ML-r²SCAN gives Th$_{16}$Al$_{5}$In$_{16}$FeNi$_{16}$ (R$\bar{3}$m) a ΔH$_{f}$ of -0.51 eV per atom.
ML-r²SCAN gives PtSc$_{6}$P$_{4}$ (Fmmm) an electrical resistivity at 300 K of 74 micro-ohm cm.
ML-r²SCAN gives amorphous Sb62Sr23Y15 oxide (remark: a learned potential made the glass) a formation energy per atom of -2.37 eV per atom.
ML-r²SCAN predicts that MgAu$_{2}$Sc$_{6}$ (C2/m) has an estimated bandgap energy of 0.00 eV.